Surrogate-model predictions

Crystal; Theory; Remark; Interfacial work of separation [J/m^2]
Pd(111) (Fm-3m) on a Ni3N(11-21) (P6322) substrate; ML-r²SCAN+rVV10; -; 3.76
P21/c Ba2Bi2O5(100) on Pmn21 Cu2CdSiS4(010); ML-r²SCAN+rVV10; -; 0.61
Pm-3m TbMg(110) on I-42d CuAlSe2(110); ML-r²SCAN+rVV10; this method failed a lab check: work of separation; 1.77
Ru(0001) (P63/mmc) on an Al(111) (Fm-3m) substrate; ML-r²SCAN+rVV10; -; 4.42
Hf(0001)/FeB-type HfSi(210) stack; ML-r²SCAN+rVV10; this method has passed no lab check, and failed one on pairs that react; 3.9
BaTiO3(110) (P4mm) on a KTaO3(110) (Pm-3m) substrate; ML-r²SCAN+rVV10; -; 2.92
GaN(110) (F-43m) on a NaBr(100) (Fm-3m) substrate; ML-r²SCAN+rVV10; -; 0.39
YGe(010) (Cmcm) on an AgBr(110) (Fm-3m) substrate; ML-r²SCAN+rVV10; this method failed a lab check: work of separation; 1.43